HfNi₂Ga in contact with GaP(110) was studied in ML-DFT-r2SCAN, where its interface energy per unit area equals 0.7 J m-2.
Within ML-DFT-r2SCAN, Hf₂Ni in contact with GaN(0001) is found to have an interface energy per unit area of -2.2 J m-2.
Within ML-DFT-r2SCAN, YIr₂ in contact with AlGaN₂(10-10) is found to have an interface energy per unit area of 1.3 J m-2.
Nb₃Au₂ in contact with BeTe(001) was studied in ML-DFT-r2SCAN, where its interface energy per unit area equals 0.9 J m-2.
Within ML-DFT-r2SCAN, CoGa in contact with AlP(001) is found to have an interface energy per unit area of 0.9 J m-2.
YSb in contact with O-terminated diamond(001) was studied in ML-DFT-r2SCAN, where its interface energy per unit area equals -4.0 J m-2.
Zr₂Si in contact with GaP(110) was studied in ML-DFT-r2SCAN, where its interface energy per unit area equals 0.2 J m-2.
FeB₄ in contact with CdSe(0001) was studied in ML-DFT-r2SCAN, where its interface energy per unit area equals 1.8 J m-2.
Within ML-DFT-r2SCAN, Pt₃In in contact with InAlP₂(110) is found to have an interface energy per unit area of 0.0 J m-2.
Within ML-DFT-r2SCAN, ReSi in contact with In₂AsP(110) is found to have an interface energy per unit area of 1.5 J m-2.
Within ML-DFT-r2SCAN, YC₂ in contact with Ga₂AsP(001) is found to have an interface energy per unit area of -0.2 J m-2.
Within ML-DFT-r2SCAN, Ta3Sn on ZnO(0001) is found to have an interface energy per unit area of -1.9 J m-2.
Within ML-DFT-r2SCAN, LaSi in contact with 3C-SiC(001) is found to have an interface energy per unit area of 1.7 J m-2.
TiRe in contact with β-Ga₂O₃(010) was studied in ML-DFT-r2SCAN, where its interface energy per unit area equals -0.3 J m-2.
ScNi in contact with InAlP₂(110) was studied in ML-DFT-r2SCAN, where its interface energy per unit area equals -0.9 J m-2.
Within ML-DFT-r2SCAN, ReB2 on ZnTe(001) is found to have an interface energy per unit area of 2.8 J m-2.
Within ML-DFT-r2SCAN, TiGa₃ in contact with AlGaAs₂(110) is found to have an interface energy per unit area of 1.1 J m-2.
TaGe2 on Ge(001) was studied in ML-DFT-r2SCAN, where its interface energy per unit area equals 1.3 J m-2.
Within ML-DFT-r2SCAN, BeCu in contact with Si(110), with S segregated at the interface is found to have an interface energy per unit area of 0.9 J m-2.
Hf₂Si in contact with O-terminated diamond(111) was studied in ML-DFT-r2SCAN, where its interface energy per unit area equals -5.8 J m-2.
Within ML-DFT-r2SCAN, La₅Si₃ in contact with InAlP₂(001) is found to have an interface energy per unit area of -1.4 J m-2.
Within ML-DFT-r2SCAN, ScPt3 on AlAs(110) is found to have an interface energy per unit area of 0.5 J m-2.
Be in contact with ZnSe(001) was studied in ML-DFT-r2SCAN, where its interface energy per unit area equals 1.6 J m-2.
Ti₃Au in contact with H-terminated diamond(111) was studied in ML-DFT-r2SCAN, where its interface energy per unit area equals 0.9 J m-2.